Formula, Space group, Case, Method, Remark, Result
monoclinic Sn2PtCa8, "C2/m, No. 12", -, ML-DFT-r2SCAN, -, formation energy -0.59 eV/atom
SrCa5O6, C2/m, -, ML-r2SCAN+rVV10, -, shear modulus 79 GPa
cubic NiFeCr3GeC(100) surface, "F-43m, No. 216", -, ML-DFT-r2SCAN, -, work function 3.99 eV
tetragonal K3GdBa2O6, "P4/mmm, No. 123", -, "ML-r2SCAN+U, with HSE06's ε∞", -, static dielectric constant 20.6
rhombohedral Pd3MgO7, "R-3, No. 148", -, ML-DFT-r2SCAN, -, hole mass 5.1 m_e
"a-ZrO2–AlLu interface, with 7 O/nm² at the interface", -, -, ML-DFT-r2SCAN, a learned potential made the glass, unrelaxed work of separation 3.89 J/m²
Cu2ZnGeS4(110) (I-42m)/AlTaO4(010) (P2/c), -, -, ML-r2SCAN+rVV10, this method failed a lab check, work of separation 0.50 J/m²
"a-Al2O3–BaZr interface, with 4.5 O/nm² at the interface", -, -, ML-DFT-r2SCAN, a learned potential made the glass, unrelaxed work of separation 2.39 J/m²
orthorhombic Co2Te3O12, "Pbcn, No. 60", "Co antisite on the Te site (Co_Te), in the growth environment that most promotes this defect", ML-r2SCAN with HSE06 band edges, further charges may be stable, formation energy with Fermi level in mid gap 3.79 eV
film of Re(10-10) (P6_3/mmc) on SnS(100) (Pnma), -, -, ML-r2SCAN+rVV10 with HSE06 band edges, this method failed a lab check, electron barrier 0.37 eV
tetragonal In2CuPSe2, "I-4m2, No. 119", 300 K, ML-DFT-r2SCAN, -, isotopically pure lattice thermal conductivity 9.0 W/(m K)
monoclinic VRhNaSe3, "P2_1/m, No. 11", -, ML-DFT-HSE06, -, predicted band gap 0.00 eV